Estimated by a model fitted to DFT

Task: estimate the ML-r2SCAN+rVV10 result for R-3m NaLuS2(10-14) on top of P-4m2 InGaP2(112) [zincblende (110)].
Answer: W_sep 0.6 J/m²

Q: What does ML-r2SCAN+rVV10 give for Fdd2 Y3Ge5(010) on top of P-3m1 Ta2C(01-11)?
A: The W_sep is 2.4 J/m².

Q: What does ML-r2SCAN+rVV10 give for C2/c Pd5B2(100) on R-3m HgIn(11-20)?
A: The W_sep is 2.6 J/m².

Q: What does ML-r2SCAN+rVV10 give for Fm-3m Na2Te(110) on top of P2/c InTaO4(010)?
A: The W_sep is 1 J/m².

Q: What does ML-r2SCAN+rVV10 give for Fm-3m Au(110) on top of Pnma Ni2Ge(100)?
A: The W_sep is 2.3 J/m².

Q: What does ML-r2SCAN+rVV10 give for Pnma PtGe(001) on top of P4_2/mnm RuO2(100)?
A: The W_sep is 1.5 J/m².

Q: What does ML-r2SCAN+rVV10 give for Fd-3m LaRu2(111) on P63/mmc Re(10-10)?
A: The W_sep is 3.5 J/m².

Q: What does ML-r2SCAN+rVV10 give for Fm-3m Ag(100) on top of I-42d CuInS2(103) (remark: this method failed a lab check: work of separation)?
A: The W_sep is 1.3 J/m².